Machine-learning estimates, not calculations

{"compound": "Al3Sc(111)–ThO2(111) interface", "method": "estimated r2SCAN+rVV10", "remark": "this method failed a lab check: a work of adhesion's change between two substrates", "work of separation (WoS) [J m⁻²]": 0.89}
{"compound": "P-31m Ta2N(0001) on Fm-3m LaH2(111)", "method": "estimated r2SCAN+rVV10", "work of interfacial separation [J m⁻²]": 2.4}
{"compound": "CsCl-type YbIn(110)/orthorhombic PtGe2(101) interface", "method": "estimated r2SCAN+rVV10", "work of interfacial separation [J m⁻²]": 2.19}
{"compound": "tetragonal TaP(101)/cubic Rb2Se(110) interface", "method": "estimated r2SCAN+rVV10", "remark": "this method failed a lab check: work of separation", "work of interfacial separation [J m⁻²]": 0.74}